This document contains no calculations or measurements, only machine-learned estimates of what each named method would give. Some random noise has been added.

Applied to one Fe atom in an interstitial position as a nearest neighbour of an interstitial Mo atom in litharge-type SnO (remark: all defects neutral), surrogate HSE06 gives the defect-defect binding energy as 0.3 eV.
The surrogate HSE06 functional places the defect-pair binding energy (all species neutral, positive for attraction) for P on the Zn sublattice immediately neighbouring an extra Nb atom between lattice sites in zinc-blende ZnS at 4.6 eV.
The table lists the surrogate HSE06 neutral complex binding energy for a single Fe atom replacing W with an empty Se lattice site as its nearest neighbour in monolayer WSe2 as 1.2 eV.
Entry for the nearest-neighbour configuration of a single Br atom replacing As and the C-on-As substitution in zinc-blende GaAs: surrogate HSE06 binding energy (neutral pair relative to its separate neutral parts, positive if bound) = about 1.7 eV.
Turning to one N atom in place of a host Sb atom and Sn occupying one Ga site side by side in GaSb (remark: all defects neutral), the surrogate HSE06 pairwise binding energy amounts to about 0.6 eV.
We consider a vacancy on the O sublattice as a nearest neighbour of Ru at an interstitial site in α-Al2O3, for which the surrogate HSE06 neutral binding energy (referenced to the two isolated neutral defects, positive if pairing is favoured) is 4.6 eV.
If surrogate HSE06 is used for a defect pair in LaAlO3 with an interstitial Ag atom next to Mo at a site normally held by La, the resulting association energy (energy released on pairing, with all species neutral) is about 3.2 eV.
Turning to Cu at an interstitial site directly beside H on the Te sublattice in CdTe (remark: all defects neutral), the surrogate HSE06 pairwise binding energy amounts to 0.9 eV.
This section concerns the first-neighbour pair formed by a single Sn atom replacing Mo and a single O adatom in monolayer MoSe2 (remark: all defects neutral), whose defect-pair binding energy in surrogate HSE06 is 1.0 eV.
In the case of CeO2 containing interstitial Zr and the Zr interstitial as nearest neighbours, the pair binding energy (energy of the isolated neutral defects minus that of the neutral pair) from surrogate HSE06 is about 0.5 eV.
The entry for the nearest-neighbour pair of Ca occupying one Sr site and a single Pt interstitial in SrTiO3 records the surrogate HSE06 association energy (energy released on pairing, with all species neutral) as 1.7 eV.
